Surrogate-model predictions

ML-r2SCAN+rVV10 gives P63mc InN(10-10) on Ibam SiSe2(010) an interfacial work of separation of 0.4 J/m². ML-r2SCAN+rVV10 predicts that P63/mcm Hf5Ge3(10-11) on Fm-3m Li2Te(111) (remark: this method failed a lab check: work of separation) has an interfacial work of separation of 1 J/m². ML-r2SCAN+rVV10 predicts that tetragonal W₅Si₃ (101) on a palmierite-type Ba₃P₂O₈ (0001) substrate (remark: this method failed a lab check: work of separation) has an interfacial work of separation of 0.8 J/m². ML-r2SCAN+rVV10 predicts that hexagonal BeO (10-10) on a tetragonal SrWO₄ (101) substrate has an interfacial work of separation of 0.6 J/m². ML-r2SCAN+rVV10 predicts that cubic Fe (110) on a tetragonal CdGeAs₂ (110) substrate (remark: this method failed a lab check: work of separation) has an interfacial work of separation of 2.5 J/m². ML-r2SCAN+rVV10 predicts that cubic GaAs (100) on a tetragonal AgAlS₂ (101) substrate has an interfacial work of separation of 1 J/m². ML-r2SCAN+rVV10 gives cubic YP (100) on an orthorhombic NiSi (001) substrate an interfacial work of separation of 1.7 J/m². ML-r2SCAN+rVV10 gives fluorite CaF₂ (110) on an orthorhombic InOF (100) substrate an interfacial work of separation of 1 J/m².